Machine-learning estimates, not calculations

| Compound | Symmetry | Case | Theory | Remark | Result |
|---|---|---|---|---|---|
| o-hafnium oxide | Pca2₁ | rhenium-silicon pair (Re_Hf–Si_Hf) | surrogate HSE06 hybrid DFT | shallow levels aren't counted | transition level (−3/−4) above E_v 5.42 eV |
| 4H-silicon carbide | - | iron-sodium pair (Fe_Si–Naᵢ) | ML-estimated HSE06 hybrid DFT | - | E_bind for (Fe_Si-Naᵢ)⁰ from Fe_Si⁻¹ + Naᵢ⁺¹ (energy cost of separating the pair) 0.89 eV |